Note that the room-temperature ML-estimated lattice parameter a of I-4m2 Cs5Be4Ge5H4S17N is 10.3 Å.
The accepted ML-estimated lattice constant of MnCl (F-43m) is 6.182 Å.